Surrogate-model predictions

According to ML-HSE06, the Sr$_\text{Zr}$-O$_\text{i}$ complex in monoclinic zirconia has an association energy (positive means attraction) for Fermi level at the host's own trapped hole's level of 0.2 eV.

According to surrogate HSE06, B on Hf's site next to S on O's site in monoclinic HfO2 [P21/c] has an association energy (positive means attraction) for B$_\text{Hf}$′′ + S$_\text{O}^{×}$ ⇌ (B$_\text{Hf}$–S$_\text{O}$)′′ of 1.85 eV.

According to surrogate HSE06, the Ag$_\text{C}$-N$_\text{C}$ complex in 4H-silicon carbide has an association energy (positive means attraction) for Ag$_\text{C}$′′′ + N$_\text{C}^{•}$ ⇌ (Ag$_\text{C}$–N$_\text{C}$)′′ of 1.63 eV.